Cu$_{3}$Se$_{2}$Tl (space group C2/m, No. 12), (111) surface | ML-r²SCAN | surface energy σ 0.26 J m-2
TiAgH (space group P4/nmm), (103) surface | ML-r²SCAN | surface energy σ 1.46 J m-2
Ni3Mn3P4O16 (space group R32), (11-23) surface | ML-r2SCAN+U | surface energy σ 0.97 J m-2
Gd$_{2}$HfO$_{5}$ (space group P2$_{1}$/c, No. 14), (130) surface | ML-r²SCAN | surface energy σ 1.03 J m-2
Mg$_{3}$N$_{3}$Sc (space group P$\bar{3}$m1, No. 164), (0001) surface | ML-r²SCAN | surface energy σ 0.80 J m-2
AgIr (space group Aem2), (100) surface | ML-r2SCAN+rVV10 | surface energy σ 1.49 J m-2
GeSe$_{3}$Sn (space group C2/m, No. 12), (20$\bar{1}$) surface | ML-r2SCAN+D4 | surface energy σ 0.13 J m-2
ordered Ba$_{0.5}$Sr$_{0.5}$Te (space group Pmc2$_{1}$, No. 26), (010) surface | ML-r2SCAN+rVV10 | surface energy σ 0.54 J m-2
CF$_{3}$Th$_{2}$ (space group Pbcn, No. 60), (211) surface | ML-r2SCAN+D4 | surface energy σ 0.88 J m-2
Ba2Pt3Ge5 (space group Ibam), (101) surface | ML-r²SCAN | surface energy σ 0.73 J m-2
Fe$_{3}$Pt (space group P6$_{3}$/mmc, No. 194), (20$\bar{2}$1) surface | ML-r²SCAN | surface energy σ 2.11 J m-2
Co$_{2}$GaNi$_{5}$ (space group P4/mmm, No. 123), (112) surface | ML-r²SCAN | surface energy σ 2.02 J m-2